Machine-learning estimates, not calculations

Within estimated HSE06 hybrid DFT, a lithium–silicon defect pair (Li_Hf–Si_O) in monoclinic hafnium oxide (remark: shallow levels aren't counted) is found to have a transition level above valence band (+1/-1) of 3.48 eV.